Rough figures, taken from calculations and perturbed at random.

For monoclinic tungsten trioxide-structured WO3 (001) with a Pd (001) overlayer, approximate r²SCAN+rVV10 with HSE06 band edges gives the E_c − E_F at the interface as 0.56 eV.
The approximate r²SCAN with hybrid band edges number for the ΔE_c (Al0.8Mg0.2O1.4 relative to MoSe2) of amorphous Al0.8Mg0.2O1.4 on monolayer MoSe2 (remark: a learned potential made the glass; this method failed its lab check) is about 2.64 eV.
Our approximate r²SCAN+rVV10 with HSE06 band edges estimate of the E_c − E_F at the interface for P4/nmm HfSiS(001) on Fd-3m Gd2Ti2O7(100) (remark: this method failed a lab check: a barrier's change between two metals on one substrate; 4f levels left out) is about 0.49 eV.
What does approximate r²SCAN+rVV10 with HSE06 band edges give for the E_c − E_F at the interface of a tetragonal Sn (110)/orthorhombic SnS (100) Schottky contact (remark: this method failed a lab check: a barrier's change between two metals on one substrate)? about 0.33 eV.
System: a 3C-Ag (110)/skutterudite IrSb3 (110) Schottky contact (remark: this method failed a lab check: a barrier's change between two metals on one substrate); functional: approximate r²SCAN+rVV10 with HSE06 band edges; E_c − E_F at the interface: 0.7 eV.
This section concerns a-Nb0.6Hf0.4O2.3 on GaN (remark: a learned potential made the glass; this method failed a lab check: barrier for electrons), whose ΔE_c (Nb0.6Hf0.4O2.3 relative to GaN) in approximate r²SCAN with hybrid band edges is 0.67 eV.
What does approximate r²SCAN+rVV10 with HSE06 band edges give for the E_c − E_F at the interface of a CrB-type TaB (001)/tetragonal InGaSb2 (100) [zincblende (110)] Schottky contact (remark: this method failed a lab check: a barrier's change between two metals on one substrate)? about -0.13 eV.
In the approximate r²SCAN with HSE06 band edges description of the Ni3Si/InGaAs2 (001) metal-semiconductor junction (remark: this method failed its lab check), the E_c − E_F at the interface is about -0.37 eV.
Note on bismite-structured Bi2O3 (−101) with a Pd (111) overlayer: E_c − E_F at the interface with approximate r²SCAN+rVV10 with HSE06 band edges is 1.61 eV.
Modelling the MoSi2/Si (111) metal-semiconductor junction, with Hf segregation (remark: this method failed its lab check) with approximate r²SCAN with HSE06 band edges, one finds that the E_c − E_F at the interface is about 0.7 eV.
Q: What is the approximate r²SCAN with HSE06 band edges E_c − E_F at the interface for the Hf/AlN (0001) metal-semiconductor junction (remark: this method failed its lab check)? A: 3.0 eV.
Our approximate r²SCAN with HSE06 band edges estimate of the E_c − E_F at the interface for the TaNi2/ZnO (10-10) metal-semiconductor junction (remark: this method failed its lab check) is about -0.19 eV.
With the approximate r²SCAN with HSE06 band edges functional, the E_c − E_F at the interface for the Lu3Si5/Si (001) metal-semiconductor junction, with Zn segregation (remark: this method failed its lab check) works out to about 0.19 eV.
